Surrogate-model predictions

## InGaZnO4 [P2/m], B on Zn's site next to S on O's site, an ordered alloy
ML-predicted HSE06 results
remark: shallow levels aren't counted
E(+3/+1) - E_VBM: 0.9 eV

## ZrSiO4 [I41/amd], La on Si's site next to Na on Zr's site
estimated HSE06 results
binding energy of the complex (La_{Si}• + Na_{Zr}× → (La_{Si}-Na_{Zr})•, energy cost of separating the pair): 2.06 eV

## wurtzite aluminum nitride [P6₃mc], Zn_{Al}–Zn_{Al} center
ML-predicted HSE06 results
remark: shallow levels aren't counted
E(−1/−2) - E_VBM: 1.76 eV

## cubic diamond (C), substitutional Sr atom paired with a substitutional Mn atom
ML-HSE06 results
remark: shallow levels aren't counted
E_CBM - E(+1/0): 2.65 eV

## α-gallium(III) nitride, Sc_{Ga}–Nᵢ center
ML-estimated HSE06 results
binding energy of the complex (Fermi energy at the valence band edge, energy cost of separating the pair): 0.26 eV

## α-quartz GeO2 [P3121], Cd on Ge's site next to Sc on Ge's site
ML-predicted HSE06 results
remark: shallow levels aren't counted
E(+1/0) - E_VBM: 1.32 eV

## Y2O3 [Ia-3], P migration by the interstitial mechanism, bixbyite, charge +5
surrogate r2SCAN results
migration barrier: 2.6 eV

## zinc-blende ZnSe, N_{Se}–P_{Se} center
ML-predicted HSE06 results
binding energy of the complex (N_{Se}′ + P_{Se}′ → (N_{Se}-P_{Se})′′, energy cost of separating the pair): -0.2 eV